Estimates, from a fitted model

# ML-estimated modulus of elasticity [GPa]; ML-estimated volume per atom V₀ [Å³ per atom]; ML-estimated highest phonon frequency [cm⁻¹]; ML-estimated bulk modulus [GPa]; ML-estimated Debye temperature [K]
Te2SC is 20 26.4 1151 15.2 147
Fe3C2 is 250 9.00 759 210 545
CuCSeO is 29 17.52 1660 22.6 197
Zr2V2C3O is 340 11.13 720 235 649
Si0.2Co6.32P0.6W0.88 (Pm-3m) is 260 11.31 383 231 430
HfMnSb (F-43m) is 140 19.71 242 100 279
HgTaSeO is 79 18.56 585 74 163
GaMo2S is 190 15.48 427 170 359
CrSm2N3 is 230 13.51 624 157 441
Au8Ag5 is 90 16.89 151 148 187
ZnGa4Se7 is 64 24.0 282 47.0 250
Ce3TlMg is 54 31.3 183 38.1 159
Nb1.8Rb0.2O5 is 140 13.86 973 135 415
CsNaSrP2O7 is 59 15.44 1162 43.6 349
Ga0.938In0.062As0.23Sb0.77 is 80 27.4 248 60 275
PrIn2Ni4 is 110 16.35 248 112 273
NbCr2SbO8 is 270 10.77 850 186 607
Cu6Si5 is 150 13.64 393 123 419
Cr2InNb is 190 15.75 267 143 372
Lu8Al2Au4O21 is 180 12.52 736 163 349
Zr2.1Ni2Sn0.9 (P42/mnm) is 180 17.01 268 148 356
SiRu2 is 290 13.08 413 251 434
La2FeC3N7 is 90 13.69 1945 90 371
LuNd is 54 31.4 120 41.0 167